Estimates for ideal, clean interfaces

When tetragonal molybdenum dioxide (101) with a monoclinic Pt₃Si (110) overlayer is calculated with estimated r2SCAN+rVV10, the work of separation is 2.42 J m-2.
We ran estimated r2SCAN+rVV10 on monoclinic Co₂Al₉ (101) with a hcp lutetium (0001) overlayer and found that its work of separation is 3.36 J m-2.
When cubic potassium hexachloroplatinate (100) with a hexagonal tungsten carbide (112̄0) overlayer is calculated with estimated r2SCAN+rVV10 (remark: this method failed a lab check: work of separation), the work of separation is 0.95 J m-2.
When Ni(111) on B-ended NbB2(0001) (aluminium diboride structure) is calculated with estimated r2SCAN+rVV10 (remark: this method has passed no lab check, and failed one on pairs that react), the work of separation is 4.73 J m-2.
When palladium (001) on a Si-terminated ruthenium monosilicide (111) (caesium chloride structure) substrate is calculated with estimated r2SCAN+rVV10 (remark: this method has passed no lab check, and failed one on pairs that react), the work of separation is 4.29 J m-2.
We ran estimated r2SCAN+rVV10 on CuPd (110) on a strontium molybdate (112) (scheelite structure) substrate (remark: this method failed a lab check: a work of adhesion's change between two substrates) and found that its work of separation is 0.8 J m-2.
We ran estimated r2SCAN+rVV10 on cubic scandium monosulfide (100) with a cubic TbHg (100) overlayer and found that its work of separation is 1.95 J m-2.
We ran estimated r2SCAN+rVV10 on cubic TiW (100) [bcc (100)] with a rock-salt holmium monosulfide (100) overlayer and found that its work of separation is 2.15 J m-2.